Estimated by a model fitted to DFT

Calculations on the interface between rhodium(111) and Ti-ended pentatitanium trisilicide (0001) (Mn5Si3 structure) with surrogate r2SCAN+rVV10 (remark: this method has passed no lab check, and failed one on pairs that react) yield a work of separation of 5.28 J/m2.

With surrogate r2SCAN+rVV10, we obtain for I4/mcm Ta2Si(101) on I-42d AgAlTe2(101) (remark: this method failed a lab check: work of separation) a work of separation of 1.76 J/m2.

Calculations on cubic tin telluride (100) on a tetragonal lead chlorofluoride (001) substrate with surrogate r2SCAN+rVV10 yield a work of separation of 0.24 J/m2.

With surrogate r2SCAN+rVV10, we obtain for Fd-3m MgCu2(111) on R3m NiS(10-11) a work of separation of 2.18 J/m2.

With surrogate r2SCAN+rVV10, we obtain for orthorhombic yttrium monosilicide (111) on a cubic scandium trialuminide (110) substrate a work of separation of 1.93 J/m2.

With surrogate r2SCAN+rVV10, we obtain for R-3m PtCoO2(01-12) on P213 FeSi(110) (remark: this method failed a lab check: work of separation) a work of separation of 2.66 J/m2.

Calculations on P-3m1 Ta2C(01-11) on C2/m AlNbO4(20-1) with surrogate r2SCAN+rVV10 (remark: this method failed a lab check: work of separation) yield a work of separation of 1.11 J/m2.

With surrogate r2SCAN+rVV10, we obtain for cubic cobalt aluminide (100) on a tetragonal calcium peroxide (001) substrate (remark: this method failed a lab check: work of separation) a work of separation of 6.57 J/m2.

With surrogate r2SCAN+rVV10, we obtain for defect chalcopyrite zinc aluminum telluride (100) on a stannite-type silver zinc tin sulfide (110) substrate a work of separation of 0.45 J/m2.

With surrogate r2SCAN+rVV10, we obtain for the interface between CuAu(101) and sodium chloride (110) (rock salt structure) (remark: this method failed a lab check: a work of adhesion's change between two substrates) a work of separation of 0.48 J/m2.

Calculations on I41/amd YSi2(001) on R-3m KLaS2(10-11) with surrogate r2SCAN+rVV10 (remark: this method failed a lab check: work of separation) yield a work of separation of 0.48 J/m2.

With surrogate r2SCAN+rVV10, we obtain for rhombohedral nickel carbide (011̄2) on a body-centered cubic molybdenum(111) substrate a work of separation of 4.76 J/m2.